Surrogate-model predictions

| compound | symmetry | system | method | result |
|---|---|---|---|---|
| wurtzite AlN | P63mc | As on Al's site next to interstitial Be | estimated HSE06 | binding energy (positive if they attract) (between neutral defects) 1.79 eV |
| monoclinic ZrO2 | P21/c | Cd on Zr's site next to Si on O's site | ML-predicted HSE06 | binding energy (positive if they attract) (between neutral defects) 5.6 eV |
| zinc blende gallium(III) arsenide | F-43m | Te-on-As substitution neighboring interstitial Li | ML-HSE06 | binding energy (positive if they attract) (Te_As(+1) + Li_i(+1) → Te_As–Li_i(+2)) -0.34 eV |
| hexagonal La2O3 | P-3m1 | C on La's site next to Ti on La's site | estimated HSE06 | binding energy (positive if they attract) (C_La(-4) + Ti_La(0) → C_La–Ti_La(-4)) 0.94 eV |
| fluorite calcium fluoride | - | Ga-on-Ca substitution neighboring a Ta-on-Ca substitution | ML-HSE06 | binding energy (positive if they attract) (Ga_Ca(+1) + Ta_Ca(+2) → Ga_Ca–Ta_Ca(+3)) -0.24 eV |
| bixbyite In2O3 | Ia-3 | Ca on In's site next to Sb on In's site | estimated HSE06 | binding energy (positive if they attract) (Ca_In(-1) + Sb_In(+2) → Ca_In–Sb_In(+1)) 0.93 eV |
| 4H-silicon carbide | - | Mg-on-Si substitution neighboring a Si-on-C antisite defect | ML-estimated HSE06 | binding energy (positive if they attract) (Mg_Si(+1) + Si_C(+1) + h⁺ → Mg_Si–Si_C(+3)) 2.82 eV |
| sinoite (disilicon dinitride oxide) | - | O-on-N antisite defect neighboring a Se-on-O substitution | ML-HSE06 | binding energy (positive if they attract) (O_N(+1) + Se_O(+1) → O_N–Se_O(+2)) -0.35 eV |